Calculated results with some random noise added

* wurtzite GaN, Sn_Ga substitutional defect paired with the S-on-N substitution at nearest-neighbour distance: approximate HSE06 binding energy for S_N(+1) + Sn_Ga(+1) + e⁻ → S_N–Sn_Ga(+1) -0.48 eV
* ZB GaAs, one Mg atom in place of a host Ga atom paired with the B-on-Ga substitution at nearest-neighbour distance: approximate HSE06 binding energy of the -1 complex 0.1 eV
* SiGe, ordered as zinc blende (the real alloy is random), B_Si-C_Si pair: approximate HSE06 (remark: B_Si–C_Si(-1) can rearrange into a lower defect; B_Si(-1) can rearrange into a lower defect; C_Si(0) can rearrange into a lower defect) binding energy (positive if they attract) (Fermi level at the conduction band's bottom) 0 eV
* α-quartz SiO2, nearest-neighbor pair of interstitial F and a C_O substitution: approximate HSE06 (remark: C_O–F_i can rearrange into a lower defect; F_i can rearrange into a lower defect) energy gain upon C_O(0) + F_i(-1) → C_O–F_i(-1) 1.24 eV
* HfSiO4 (space group I41/amd), Al_Si-Si_Hf complex: approximate HSE06 (remark: Al_Si–Si_Hf(+1) can rearrange into a lower defect; Al_Si–Si_Hf can rearrange into a lower defect; the host may rearrange around Al_Si–Si_Hf(+1)) energy released by the reaction Al_Si(0) + Si_Hf(+1) → Al_Si–Si_Hf(+1) 0.94 eV
* ZrSiO4, +3 state of the interstitial Sb atom, zircon-type: approximate HSE06 kinetic barrier to long-range diffusion (along [0 0 1]) 2 eV
* silicon, Au at a site normally held by Si paired with one P atom in place of a host Si atom at nearest-neighbour distance: approximate HSE06 (remark: at or just beyond a band edge in HSE06) transition level for +2/+1 relative to the VBM 0.04 eV
* CdTe, interstitially diffusing Hf [+4], zinc-blende: approximate r2SCAN energy barrier for diffusion (excluding formation) (in all three dimensions) 1.61 eV
* wurtzite AlN (space group P63mc), Li on Al's site next to a vacancy of N: approximate HSE06 binding energy for all-neutral constituents 6.14 eV
* β-Ga2O3, complex of C in place of one O atom and Fe in place of one Ga atom: approximate HSE06 (remark: the host may rearrange around C_O–Fe_Ga(+5); C_O–Fe_Ga(+5) may not be converged) thermodynamic +5/+3 level above the valence band 1.65 eV
* diamond-cubic Ge (space group Fd-3m), nearest-neighbor pair of nitrogen at a germanium site and a C_Ge substitution: approximate HSE06 (0/-1) level measured from the valence band maximum 0.24 eV
* 4H-SiC (space group P63mc), 1NN complex of S substituting for C with Ge on the Si sublattice: approximate HSE06 binding energy when E_F lies at mid-gap -0.47 eV